Estimates from a network trained on simulations for real and hypothetical materials.

ML-r2SCAN+rVV10 with HSE06 band edges predicts that a vacancy on the Sb sublattice (VSb) in CsGa6Sb7 (space group P21) (remark: further charges may be stable) has an E(0/+) - E_VBM of 0.16 eV.